Neural-network predictions for real and hypothetical materials.

At the ML-r²SCAN level, the (100) surface of Mg3ZrO5 (space group Pc) shows a γ_surf of 1.27 J m⁻².

According to ML-HSE, TiPtZn (space group F-43m, #216) has a predicted energy band gap of 0.09 eV.

According to an ML model of the study of a defect (r2SCAN, against HSE06's band edges), the O self-interstitial in KNaPtO2 (space group P21/m, #11) (remark: further charges may be stable) has a ΔEf of the defect at midgap under optimal growth conditions for its formation of 1.21 eV.

At the ML-r²SCAN level, SrCaTiGa2S7 (space group Ama2, #40) shows a clamped-ion permittivity ε∞ computed with the r2SCAN functional of 5.74.

According to ML-r²SCAN, Sr2Ti2SbAsOF2 (space group I4mm) has a bulk elastic modulus of 76 GPa.

At the ML-r2SCAN+rVV10 with HSE06 band edges level, a film of Bi(0001) on orthorhombic perovskite-type SrHfO3(001) shows an n-type Schottky barrier height of 2.53 eV.

At the ML-r²SCAN level, TbB12 (space group Fm-3m) shows a resistivity ρ at 300 K of 8.9 micro-ohm cm.

According to ML-r²SCAN, a CrSi contact to Ge(001) has an interface energy per unit area of 1.73 J m⁻².

According to ML-r²SCAN, Mg32Al26Ni5Sn2Mo (space group P-3m1, #164) has a predicted energy band gap of 0.00 eV.

According to ML-r2SCAN+rVV10, a film of AgMg(110) on rhombohedral trifluoride-type AlF3(01−12) (remark: this method failed a lab check) has a work of separation of 0.69 J m⁻².

According to ML-r2SCAN+rVV10, a-Sn0.67Si0.26Zn0.07O1.93 (remark: a learned potential made the glass) has a mass density ρm of 5.35 g/cm^3.

At the ML-r2SCAN+rVV10 level, TiSb2 (space group P4/nmm, #129) shows an intraband plasma frequency of 2.78 eV.

According to ML-r²SCAN, Y6IrGe2 (space group P-62m, #189) has an E_form of -0.75 eV atom⁻¹.

According to ML-r2SCAN+rVV10 with HSE06 band edges, C2/m NbTe2(20-1) on Fm-3m KCl(110) (remark: this method failed a lab check) has an n-type Schottky barrier height of 4.25 eV.

At the ML-r2SCAN+rVV10 level, a-Ge33Sb38Se29 (remark: a learned potential made the glass) shows a formation energy per atom (E_form) of 0.01 eV atom⁻¹.

According to ML-r2SCAN+rVV10, SrCa5As4 (space group C2/m, #12) has an effective mass of holes of 0.50 m_0.

According to ML-r2SCAN+rVV10, amorphous B57Ca38Al5 oxynitride with 44% N (remark: a learned potential made the glass) has a formation energy per atom (E_form) of -2.14 eV atom⁻¹.

At the ML-r2SCAN+rVV10 with HSE06 band edges level, Fm-3m PbF2(110) on R-3c TeO3(01-12) shows a valence band offset Ev(PbF2) − Ev(TeO3) of 2.15 eV.

At the ML-HSE level, the (001) surface of BaSrCe2O6 (space group P21/m) (from the bulk band edges) shows a VBM depth below vacuum of 5.17 eV.

At the ML-r²SCAN level, the (100) GdAl surface (space group Pm-3m, #221) shows a γ_surf of 1.38 J m⁻².

According to ML-r2SCAN on a learned potential's paths, Zn diffusion via vacancies in HfSc5ZnAsRuSe8 (space group Cmm2, #35) (path: the easiest) has an activation energy for migration of 1.12 eV.

At the ML-r2SCAN with HSE06's shift level, a-Mg8Te68Ti24 (remark: a learned potential made the glass; this method failed a lab check) shows a predicted optical band gap Eg from the Tauc plot of 1.10 eV.

According to an ML model of a dielectric-dependent hybrid with spin–orbit coupling, PbSn0.25Ti0.75O3/BiScO3 on SrHf0.5Sn0.5O3(001) (remark: this method failed a lab check) has a conduction band offset Ec(BiScO3) − Ec(PbSn0.25Ti0.75O3) of 0.88 eV.

According to ML-r2SCAN+rVV10 with HSE06 band edges, monolayer ZrS3 on ZrC(100) (remark: this method failed a lab check) has an n-type Schottky barrier height of 0.02 eV.

At the ML-r²SCAN level, Ca3Pt2Al (space group Pma2, #28) shows an intraband plasma frequency of 3.25 eV.

According to ML-r²SCAN, the BiTi/amorphous ZrO2 interface (remark: a learned potential made the glass) has an unrelaxed interfacial separation energy per unit area of 1.41 J m⁻².

According to ML-r2SCAN with HSE06's shift, a-Si0.47B0.31Bi0.22OxNy (N/(N+O) = 0.36) (remark: a learned potential made the glass; this method failed a lab check) has a predicted optical band gap Eg from the Tauc plot of 3.75 eV.

According to ML-r2SCAN+rVV10 with HSE06 band edges, La on Ba's site in Ba3Sr3Sb2N2 (space group P63/mmc) (in the growth that favours it most) (remark: further charges may be stable) has an E_form (EF at midgap) of -0.26 eV.

According to ML-r²SCAN, Sr3Mg2Zn (space group Cmmm) has a predicted energy band gap of 0.00 eV.

At the ML-r2SCAN+rVV10, quasi-harmonic to first order level, MgCN2 (space group Pna21) shows an average linear CTE at 300 K (r2SCAN) of 5.1 ppm/°C.

According to ML-r2SCAN+rVV10, the (01-12) MgNpCl6 surface (space group R-3, #148) has a γ_surf of 0.25 J m⁻².

At the ML-r²SCAN level, a-B67Co13Zr20 (remark: a learned potential made the glass; the modulus is about 15% above a fully relaxed glass's) shows a Young modulus of 239 GPa.